Estimates for ideal, clean interfaces

{"compound": "I222 Ag2BaSnS4(100) on P-3m1 La2O2Se(0001)", "method": "ML-predicted r²SCAN+rVV10", "work of separation [J m⁻²]": 0.6}
{"compound": "TiRu(110) on top of Ir(111)", "method": "ML-predicted r²SCAN+rVV10", "work of separation [J m⁻²]": 5.6}